Machine-learning estimates, not calculations

tetragonal NbP(101)/hexagonal Be(0001) junction
functional: estimated r2SCAN+rVV10
work of interfacial separation: 2.8 J m-2

TaN(10$\bar{1}$0) [P$\bar{6}$m2]/cubic Laves phase HfMo$_2$(100) junction
functional: estimated r2SCAN+rVV10
work of interfacial separation: 3.4 J m-2

matlockite-type PbBrF(001)/monoclinic CuNbO$_3$(110) junction
functional: estimated r2SCAN+rVV10
work of interfacial separation: 0.32 J m-2

α-W(110)/tetragonal Cu$_2$CdSiTe$_4$(103) junction
functional: estimated r2SCAN+rVV10
remark: this method failed a lab check: work of separation
work of interfacial separation: 2.37 J m-2

oP$_{10}$-CrB$_4$(101)/cubic Ge(110) junction
functional: estimated r2SCAN+rVV10
remark: this method failed a lab check: work of separation
work of interfacial separation: 2.33 J m-2

R-3m KPrS2(0001) on R-3m BaTiF6(11-20)
functional: estimated r2SCAN+rVV10
work of interfacial separation: 0.39 J m-2

Pnma NiGe(001) on Pmmn Cu3Al(100)
functional: estimated r2SCAN+rVV10
work of interfacial separation: 2.55 J m-2

cubic Nb$_3$Pt(110)/cubic YPd$_3$(111) junction
functional: estimated r2SCAN+rVV10
work of interfacial separation: 3.64 J m-2

RuAl(110)/Si-terminated Mo$_5$Si$_3$(110)
functional: estimated r2SCAN+rVV10
remark: this method has passed no lab check, and failed one on pairs that react
work of separation (WoS): 3.96 J m-2

cubic SiGe(110)/tetragonal ZnSiAs$_2$(110) junction
functional: estimated r2SCAN+rVV10
work of interfacial separation: 2.35 J m-2

tetragonal SrS$_2$(100)/orthorhombic YCuS$_2$(100) junction
functional: estimated r2SCAN+rVV10
work of interfacial separation: 1.23 J m-2

Pm-3m HoRh(110) on Pm-3m TmAu(111)
functional: estimated r2SCAN+rVV10
work of interfacial separation: 2.46 J m-2

cubic HfC(100)/AlB2-type YbSi$_2$(10$\bar{1}$1) junction
functional: estimated r2SCAN+rVV10
work of interfacial separation: 1.62 J m-2

Pm-3m FeNi3(111) on R-3m Sb(0001)
functional: estimated r2SCAN+rVV10
work of interfacial separation: 1.76 J m-2

Im-3m Fe(100) on P-3m1 La2O3(0001)
functional: estimated r2SCAN+rVV10
remark: this method failed a lab check: work of separation
work of interfacial separation: 1.21 J m-2

hexagonal WS$_2$(0001)/trigonal BaMg$_2$Bi$_2$(0001) junction
functional: estimated r2SCAN+rVV10
work of interfacial separation: 0.38 J m-2

tetragonal Mo$_5$Ge$_3$(110)/SiO$_2$(100) [I$\bar{4}$2d] junction
functional: estimated r2SCAN+rVV10
remark: this method failed a lab check: work of separation
work of interfacial separation: 2.55 J m-2

Rh(111) on TiSi-ended Ti5Si3(10−11) (Mn5Si3 structure)
functional: estimated r2SCAN+rVV10
remark: this method has passed no lab check, and failed one on pairs that react
work of separation (WoS): 5.11 J m-2

cubic Li$_2$Te(111)/tetragonal TlSe(100) junction
functional: estimated r2SCAN+rVV10
work of interfacial separation: 0.3 J m-2

monoclinic YTaO$_4$(010)/tetragonal PbTiO$_3$(100) junction
functional: estimated r2SCAN+rVV10
work of interfacial separation: 1.14 J m-2

Pm-3m HoRh(100) on P63/mmc Ru(10-10)
functional: estimated r2SCAN+rVV10
work of interfacial separation: 4.51 J m-2

cubic NiAl(110)/cubic Ca$_3$SnO(110) junction
functional: estimated r2SCAN+rVV10
remark: this method failed a lab check: work of separation
work of interfacial separation: 1.3 J m-2

tetragonal Pt$_2$Si(100)/face-centered cubic Ni(110) junction
functional: estimated r2SCAN+rVV10
work of interfacial separation: 3.57 J m-2

cubic ScPd$_3$(110)/β-Mn-type Mo$_3$Al$_2$C(110) junction
functional: estimated r2SCAN+rVV10
work of interfacial separation: 4.22 J m-2